These calculated values have been blurred a little, so none is exact

Crystal  Symmetry  System  Method  Energy gain upon Ba_Hf(-2) + N_O(-1) → Ba_Hf–N_O(-3) [eV]
monoclinic HfO2  P21/c  Ba on Hf's site next to N on O's site  approximate HSE06  -0.71